Predictions of a model fitted to DFT for materials that may not exist.

Compound; Symmetry; Functional; States at Fermi level with spin-orbit coupling [per eV per atom]
CrNiRu3; P21/m; ML-r2SCAN meta-GGA; 0.77